These calculated values have been blurred a little, so none is exact.

For reference, the approximate r2SCAN with HSE06 band edges electron barrier for ScSi on a Si(001) substrate, with As segregation (remark: this method failed its lab check) is about 0.49 eV.
Evaluating the lowest energy found relative to the nearest pair (charge -1, 4.56 Å apart) for hafnium at the zirconium position paired with gallium at the zirconium position in monoclinic zirconium(IV) oxide (P2$_1$/c, monoclinic) with approximate DFT (r2SCAN) gives -0.1 eV.
In approximate HSE06 with spin–orbit coupling, the electron barrier from the first layer into the second associated with the Zn$_{0.25}$Cd$_{0.4375}$Mg$_{0.3125}$Se–AlSb$_{0.375}$As$_{0.625}$ heterointerface, strained to InP (110) (remark: this method failed a lab check: barrier for electrons) is about 0.6 eV.
The work of separation for Fddd TiSi2(001) on R3m InSe(0001) (remark: this method failed a lab check: work of separation), according to approximate r2SCAN+rVV10, is 0.4 J/m².
The approximate HSE06 with spin–orbit coupling result for the electron barrier from the first layer into the second of the In$_{0.125}$Al$_{0.875}$As$_{0.5625}$Sb$_{0.4375}$–Al$_{0.8125}$Ga$_{0.1875}$As$_{0.375}$Sb$_{0.625}$ heterointerface, strained to InP (001) is 0.25 eV.
Approximate hybrid DFT (HSE06) | Al on Si's site next to interstitial H in beta-Si3N4 (P63/m) | binding energy (positive if they attract) (Fermi level at the valence band's top) | 0.55 eV
Q: What is the approximate PBE0 binding energy (positive if they attract) (F_i(0) + F_i(0) → F_i–F_i(0)) for the fluorine interstitial paired with the fluorine interstitial in bixbyite diindium trioxide (remark: F_i–F_i(0) can rearrange into a lower defect; F_i–F_i can rearrange into a lower defect; F_i can rearrange into a lower defect)? A: 0.09 eV.
For a Pd$_4$S(110) contact on BeO(10$\bar{1}$0) (remark: this method failed a lab check: a barrier's change between two metals on one substrate), the approximate r2SCAN+rVV10 with HSE06 band edges electron barrier is 5.76 eV.
Result for N on P's site next to a vacancy of P in zinc-blende GaP (F-43m) (remark: N_P–v_P(-3) can rearrange into a lower defect; N_P–v_P can rearrange into a lower defect), approximate hybrid DFT (HSE06) level, metastable transition level above valence band (-2/-3): about 1.89 eV.
Based on approximate DFT (r2SCAN), the upper bound on the migration barrier (in all three dimensions) for S$_\text{i}$ migration in hafnium(IV) oxide (Pca2$_1$, orthorhombic, polar orthorhombic, charge state +2) is estimated at 2.2 eV.
As for a missing aluminum atom paired with magnesium at the aluminum position in rhombohedral perovskite lanthanum aluminium oxide (remark: the host may rearrange around Mg_Al–v_Al(0)), the binding energy (positive if they attract) (between neutral defects) with approximate hybrid DFT (HSE06) comes out at about 1.34 eV.
The lowest energy found relative to the nearest pair (charge +2, 4.3 Å apart) for fluorine at the oxygen position paired with fluorine at the oxygen position in rutile germanium(IV) oxide, according to approximate DFT (r2SCAN), is about -0.1 eV.
Evaluating the segregation energy from the bulk for an amorphous Ti$_{0.62}$(Si,Ge)0.38 contact on Si$_{0.5}$Ge$_{0.5}$ (sample 3) with the Ge atom at site 3 of layer 1 (coordinated to 3 Ti, 1 Ge and 2 Si) replaced by Sb with approximate HSE06 with spin–orbit coupling gives about -0.94 eV.
